Approximate values from a learned model for materials that may not exist (not calculations):

Calculations on the (001) surface of Ca(BF4)F (space group C2/c) with ML-r2SCAN meta-GGA yield an ionization potential (IP) of 9.57 eV. Calculations on the (010) surface of Hf8Sn7GeO32 (space group Fmmm) with ML-r2SCAN meta-GGA yield an ionization potential (IP) of 7.60 eV. Calculations on the (010) surface plane of WB2O6 (space group Pmn21, #31) with ML-r2SCAN meta-GGA yield an ionization potential (IP) of 8.29 eV. Calculations on the (111) surface plane of Fe4Sr4Te5O5 (space group Pbam, #55) with ML-r2SCAN meta-GGA yield an ionization potential (IP) of 4.27 eV. With ML-r2SCAN meta-GGA, we obtain for the (100) surface plane of AlB3C3 (space group P21/c, #14) an ionization potential (IP) of 4.21 eV. With ML-r2SCAN meta-GGA, we obtain for the (001) surface plane of P-copper tungsten sulfide an ionization potential (IP) of 5.78 eV. With ML-r2SCAN meta-GGA, we obtain for the (001) surface plane of YKSiS4 (space group P21, #4) an ionization potential (IP) of 4.35 eV. Calculations on the (001) surface plane of AuBaO2 (space group C2/m, #12) with ML-r2SCAN meta-GGA yield an ionization potential (IP) of 2.51 eV. Calculations on the (010) surface plane of GeAsSe (space group Pnna, #52) with ML-r2SCAN+rVV10 yield an ionization potential (IP) of 5.84 eV. With ML-r2SCAN meta-GGA, we obtain for the (110) surface of Cs3AlO4 (space group P21/c) an ionization potential (IP) of 2.63 eV. Calculations on the (112) surface plane of LiRbS (space group P4/nmm, #129) with ML-r2SCAN meta-GGA yield an ionization potential (IP) of 3.67 eV. With ML-r2SCAN meta-GGA, we obtain for the (001) surface of AlNbO4 (space group C2/m) an ionization potential (IP) of 7.22 eV. With ML-r2SCAN+D4, we obtain for the (010) surface plane of Ba4As4O11S (space group P-1, #2) an ionization potential (IP) of 4.91 eV. Calculations on the (100) surface plane of BeS2 (space group P-421m, #113) with ML-r2SCAN meta-GGA yield an ionization potential (IP) of 6.17 eV. With ML-r2SCAN+rVV10, we obtain for the (001) surface plane of Al8Ca3As4O21 (space group I4/mmm, #139) an ionization potential (IP) of 5.90 eV. Calculations on the (101) surface plane of Nd3AsO7 (space group Cmcm, #63) with ML-r2SCAN+rVV10 (remark: 4f levels left out) yield an ionization potential (IP) of 5.94 eV. With ML-r2SCAN meta-GGA, we obtain for the (130) surface plane of magnesium metastannate (MgSnO3) (space group Cmcm, #63) an ionization potential (IP) of 5.58 eV. With ML-r2SCAN meta-GGA, we obtain for the (010) surface of AlGe2As (space group Pmn21) an ionization potential (IP) of 4.75 eV. Calculations on the (0001) surface of NaTh2N3 (space group P-3m1) with ML-DFT (PBEsol) yield an ionization potential (IP) of 1.79 eV. With ML-r2SCAN+rVV10, we obtain for the (010) surface plane of C6H5Cl3Se (space group P-1, #2) an ionization potential (IP) of 5.76 eV. With ML-r2SCAN+U+rVV10, we obtain for the (100) surface plane of Ba4CaCu2O9C (space group Amm2, #38) an ionization potential (IP) of 3.50 eV. Calculations on the (10-2) surface plane of RhGa7O12 (space group P-1, #2) with ML-r2SCAN meta-GGA yield an ionization potential (IP) of 5.88 eV. With ML-r2SCAN meta-GGA, we obtain for the (111) surface plane of barium nitride (Ba3N2) (space group Ia-3, #206) an ionization potential (IP) of 1.70 eV. Calculations on the (0001) surface of InCo(CO3)(NpO3) (space group R-3) with ML-r2SCAN+U+rVV10 yield an ionization potential (IP) of 5.53 eV.